Surrogate-model predictions

crystal, theory, remark, work of separation [J/m²]
Nb(100) on a Nb3Te(100) substrate, surrogate r2SCAN+rVV10, -, 4.29
W(110) coating on TiSi(001), surrogate r2SCAN+rVV10, "this method has passed no lab check, and failed one on pairs that react", 3.98
trigonal La2O3(0001) on an AgBr(110) substrate, surrogate r2SCAN+rVV10, -, 0.76
P-6m2 MoC(10-10) on Cmc21 SrBi2Ta2O9(100), surrogate r2SCAN+rVV10, this method failed a lab check: work of separation, 2.3